Estimated by a model fitted to DFT

{"compound": "HfMo2(111)/LaZn(111) stack", "method": "ML-r2SCAN+rVV10", "ideal work of separation (W_sep) [J/m^2]": 3.82}